TiSn2O4 (13-44) [R-3] / ML-r2SCAN+rVV10 / surface energy 0.43 J/m2
Na2Cu(MoO4)2·6H2O [P21/c] / ML-r2SCAN+U / formation energy -1.45 eV/atom
InAlN (31.25% In)/AlGaN (75% Al) grown on Al0.625Ga0.375N(0001) / ML-HSE06 + SOC (remark: this method failed a lab check) / hole barrier from the first layer into the second 0.60 eV
CsRb2Cr2Mo2O12 [P-3m1] / ML-DFT-HSE06 / predicted band gap 2.34 eV
MgHf(RuO3)2 (01-12) [R-3] / ML-DFT-r2SCAN / surface energy 1.38 J/m2
Si/GeSn (3.125% Sn) grown on Si0.0625Ge0.9375(001) / ML-HSE06 + SOC (remark: this method failed a lab check) / electron barrier from the first layer into the second 0.72 eV
monolayer GeS contacted by PtTe2 / ML-r2SCAN+rVV10 / unrelaxed work of separation 0.33 J/m²
Ca3GeSe4 [P4/mmm] / ML-r2SCAN+rVV10 / electron effective mass 0.175 m_e